Machine-learning estimates, not calculations

Crystal & Space group & Case & Method & Remark & Result \\
\hline
Hf0.5Zr0.5O2 in hafnia's polar orthorhombic form, with Hf and Zr in alternate (001) planes & - & Sb_Zr-Y_Zr pair & surrogate HSE06 & shallow levels aren't counted & ε(0/-2) referenced to the valence band edge 4.08 eV \\
zinc-blende GaAs & - & O-on-As substitution directly beside W occupying one Ga site & estimated HSE06 & shallow levels aren't counted & transition level above valence band (+2/+1) 0.69 eV \\
tetragonal SrTiO3 & I4/mcm & Fe_Ti-Li_i pair & ML-predicted HSE06 & shallow levels aren't counted & (+3/+2) level measured from the valence band maximum 0.37 eV \\
zinc-blende SiGe & - & cadmium atom occupying a silicon site paired with a scandium atom occupying a silicon site, an ordered alloy & ML-predicted HSE06 & shallow levels aren't counted & E(0/-1) − E_VBM 0.12 eV \\
anatase TiO2 & - & nitrogen replacing an oxygen atom paired with interstitial carbon & ML-predicted HSE06 & shallow levels aren't counted & ε(+3/+1) referenced to the valence band edge 3.04 eV \\
cubic BN & - & complex of silver substituting for boron and germanium substituting for boron & estimated HSE06 & shallow levels aren't counted & +1/0 level relative to the VBM 0.97 eV \\
alpha-quartz SiO2 & P3221 & substitutional Ge on the Si site next to the Cu interstitial & estimated HSE06 & shallow levels aren't counted & location of ε(+2/+1) above the valence band edge 1.32 eV \\
2H-WSe2 & P63/mmc & gallium at a tungsten site next to germanium on the tungsten site & estimated HSE06 & shallow levels aren't counted & ε(-1/-2) referenced to the valence band edge 0.64 eV \\
α-Al2O3 & - & Mn_Al-P_O complex & estimated HSE06 & shallow levels aren't counted & energy of the -1/-2 transition above the valence band top 5.12 eV \\
zinc-blende ZnS & - & carbon substituting for sulfur next to substitutional hafnium on the zinc sublattice & ML-HSE06 & shallow levels aren't counted & ε(+2/+1) − E_V 0.1 eV \\
wurtzite ZnO & - & 1NN complex of the Ti-on-Zn substitution with one Sr atom in place of a host Zn atom & ML-estimated HSE06 & shallow levels aren't counted & ε(+2/+1) referenced to the valence band edge 2.37 eV \\
rhombohedral perovskite LaAlO3 & - & nearest-neighbour pair of one Ge atom in place of a host Al atom and Mo occupying one Al site & ML-HSE06 & shallow levels aren't counted & +3/+2 level relative to the VBM 2.78 eV \\